cubic AlAu2Mg in No. 225, (331) surface plane by ML-DFT (PBEsol) -> work function Φ 4.34 eV